# Properties predicted by machine learning (not first-principles results)

Calculations on Sr2TbGaS5 (P21/m) (at 300 K) with ML-r2SCAN yield an isochoric heat capacity of 1.57 MJ/(m³ K).